{"compound": "CaV2O6", "space_group": "Pnma", "method": "ML-HSE06", "predicted bandgap [eV]": 4.2}
{"compound": "ZnSn3(CO3)4", "space_group": "R32", "system": "Zn_i, in the growth that favours it most", "method": "ML-r²SCAN with HSE06 band edges", "remark": "further charges may be stable", "defect formation energy at mid-gap [eV]": 2.8}
{"compound": "Ag(111) on LaPO4(010) (monazite structure)", "method": "ML-r²SCAN+rVV10 with HSE06 band edges", "n-type barrier height [eV]": 3.6}
{"compound": "amorphous Al53Mg24Zr13Si10 oxynitride with 15% N", "method": "ML-r²SCAN with HSE06's shift", "remark": "a learned potential made the glass; this method failed a lab check", "predicted E_Tauc [eV]": 4.7}
{"compound": "glassy B0.52Si0.48O0.43N0.87", "method": "ML-r²SCAN", "remark": "a learned potential made the glass", "static dielectric constant": 5.8}
{"compound": "Nb5Ir4Cu", "space_group": "P2_12_12", "method": "ML-r²SCAN", "ΔH_f [eV per atom]": -0.5}
{"compound": "WSi2(001) [I4/mmm]/YOF(0001) [R-3m]", "method": "ML-r²SCAN+rVV10 with HSE06 band edges", "remark": "this method failed a lab check", "n-type barrier height [eV]": 2.5}
{"compound": "Rb9Sb2Te9P6", "space_group": "P2_1/c", "method": "ML-r²SCAN+rVV10", "m_h [m0]": 5}
{"compound": "ML GaS/TiN(100)", "method": "ML-r²SCAN+rVV10", "rigid work of separation [J/m2]": 0.7}
{"compound": "NiAl(110) on PdSi(011) (MnP structure)", "method": "ML-r²SCAN+rVV10", "remark": "this method failed a lab check", "work of separation W_sep [J/m2]": 2.6}
{"compound": "Bi8Se9Te3", "space_group": "P-1", "method": "ML-r²SCAN and r²SCAN+rVV10", "electronic part of the relative permittivity (ε_el)": 19}
{"compound": "Os(0001) on Ta2O5(111) (B-type pentoxide structure)", "method": "ML-r²SCAN+rVV10 with HSE06 band edges", "n-type barrier height [eV]": 1.4}
{"compound": "FeGaTe3", "space_group": "C2/m", "method": "ML-r²SCAN+U", "m_h [m0]": 1.0}
{"compound": "Bi4Se (101) surface", "space_group": "P-42_1c", "method": "ML-r²SCAN", "E_vac − E_F [eV]": 4.1}
{"compound": "interface of Ga0.5Al0.5Sb with GaSb0.4375As0.5625, pseudomorphic on InAs(001)", "method": "ML-HSE06 + SOC", "remark": "this method failed a lab check", "hole barrier from Al0.5Ga0.5Sb into GaAs0.5625Sb0.4375 [eV]": -0.1}
{"compound": "LaRh(001) [Cmcm]/BaSnO3(100) [Pm-3m] interface, lattice match 2", "method": "ML-r²SCAN+rVV10", "remark": "this method failed a lab check", "work of separation W_sep [J/m2]": 3.0}